Machine-learning estimates, not calculations

Calculations on In on Hf's site next to Mg on Hf's site in HfO2 [Pca21] with ML-HSE (remark: shallow levels aren't counted) yield an ε(-1/-3) − E$_v$ of 1.56 eV.
Calculations on the Cr-Ag pair (Cr$_{\mathrm{Si}}$–Ag$_{\mathrm{Si}}$) in diamond cubic elemental silicon with ML-estimated HSE (remark: shallow levels aren't counted) yield an ε(+1/0) − E$_v$ of 0.41 eV.
Calculations on the Mn-N pair (Mn$_{\mathrm{i}}$–N$_{\mathrm{B}}$) in h-boron nitride [P6$_3$/mmc, hexagonal] with ML-estimated HSE (remark: shallow levels aren't counted) yield an ε(+1/0) − E$_v$ of 3.92 eV.
With estimated HSE, we obtain for the vacancy-Al pair (V$_{\mathrm{O}}$–Al$_{\mathrm{Hf}}$) in ordered Hf$_{0.5}$Zr$_{0.5}$O$_2$ [Pc, monoclinic] (an ordered alloy) (remark: shallow levels aren't counted) an ε(-1/-3) − E$_v$ of 5.39 eV.